Surrogate-model predictions:

ML-DFT (r2SCAN) gives amorphous ZrO₂ with a crystalline Hf₃W overlayer (remark: a learned potential made the glass; this method failed a lab check) a metal gate effective work function of 3.6 eV.
ML-r2SCAN+rVV10 gives the (11-1) surface of ZnC4H2O4·2H2O (space group P21/c) a specific surface energy of 0.4 J m⁻².
an ML model of a dielectric-dependent hybrid with spin–orbit coupling gives the β-(In₀.₁₂₅Ga₀.₈₇₅)₂O₃/β-(Al₀.₆₂₅Ga₀.₃₇₅)₂O₃ heterojunction on a (001) β-Ga₂O₃ substrate (remark: this method failed a lab check) a valence band offset (β-In₀.₂₅Ga₁.₇₅O₃ relative to β-Al₁.₂₅Ga₀.₇₅O₃) of 0.2 eV.
ML-r2SCAN+rVV10 gives P-4m2 AlInAs2(001) [zincblende (100)] on Pm-3m BaSnO3(110) (remark: this method failed a lab check) an interfacial work of separation of 1.0 J m⁻².
ML-r2SCAN+rVV10 predicts that Ag₀.₁₇S₀.₈₃ glass (remark: a learned potential made the glass) has an E of 20 GPa.
ML-DD-RSH-CAM gives v(P) in BaMn₂SbP (space group C222₁) (remark: further charges may be stable) a (+/0) thermodynamic transition level above the valence band edge of 0.8 eV.
ML-r2SCAN+rVV10 gives a dilute Se solute in carbon (C) (space group P6₃/mmc) an enthalpy of solution from the pure element of 6.0 eV.
ML-r2SCAN+rVV10 predicts that MgAlSbTe (space group Pmn2₁) has an E_f of -0.6 eV per atom.
ML-r2SCAN+rVV10 predicts that the Ga₂O₃ (100) (β-gallia type)/La (001) interface (remark: this method failed a lab check) has an interfacial work of separation of 1.8 J m⁻².
ML-r2SCAN+rVV10 predicts that the Zn₄MnS₅ (0001) surface (space group P3m1) has an E_vac − E_VBM of 6.0 eV.
ML-hybrid DFT (HSE06) gives CsK₃Nb₂Ag₂Te₈ (space group Cm) an ε∞ of 5.6.
ML-r2SCAN+rVV10 with HSE06 band edges predicts that Fm-3m CaTe(100) on R-3c Al2O3(01-12) has a valence band offset (CaTe relative to Al₂O₃) of 3.8 eV.
ML-DFT (r2SCAN) gives Hf₃Zr₂Ga₃ (space group P6₃/mcm) a predicted bandgap energy of 0.0 eV.
ML-HSE06 with spin–orbit coupling gives the GaAsSb (31.25% Sb)/InP heterojunction on a (110) Ge substrate (remark: this method failed a lab check) a conduction band offset (InP relative to GaAs₀.₆₈₇₅Sb₀.₃₁₂₅) of -0.2 eV.
ML-DFT-PBEsol predicts that ZrPt5Al (space group P4/mmm) has a room-temperature resistivity of 12 uOhm cm.
ML-hybrid DFT (HSE06) gives Sn2GeO4 (space group R-3m) a predicted bandgap energy of 2.4 eV.